# Approximate values from a learned model for possibly hypothetical materials (not simulated directly)

## La2Ni5Ge (space group I4mm)
ML-r2SCAN meta-GGA results
intensity reflection coefficient at 633 nm: 60.2 %

## CaNaSbCl6 (space group P312)
ML-r2SCAN shifted to the HSE06 gap + spin-orbit coupling results
threshold energy for direct absorption of 1 per micrometer: 3.71 eV

## LaRu2AsP (space group I4mm)
ML-r2SCAN meta-GGA results
logarithmic derivative of the magnetic moment with respect to volume: 1.99

## N26H46O4 (space group P-1)
ML-r2SCAN + spin-orbit coupling results
spin-splitting coefficient α_CB: 0.0000 eV Å

## RbYSeO3I2 (space group P-1)
ML-r2SCAN meta-GGA results
r²SCAN bandgap excluding SOC: 3.95 eV

## ordered Si0.6Sn0.4GeBi5 (space group P4/mmm)
ML-r2SCAN meta-GGA results
electronic density of states at the Fermi level N(E_F): 0.387 per eV per atom

## ZrY8Se4S3 (space group R-3m)
ML-r2SCAN meta-GGA results
intensity reflection coefficient at 633 nm: 54.4 %

## Mn2NbZr (space group P4/mmm)
ML-r2SCAN meta-GGA results
ε_2^inter(1.5 eV): 21.0